Estimates, from a fitted model

props['Hg2Pd']['ML-estimated melting temperature T_m'] = '600 K'
Nd2Ni12As7's room-temperature ML-estimated elastic modulus is 160 GPa.
The ML-estimated Young's modulus of Ti0.6W0.4C [Fm-3m], for what it's worth, is 483 gigapascals.
The room-temperature ML-estimated stiffness coefficient C12 in Li3Ho3Ge3WC is 50 gigapascals.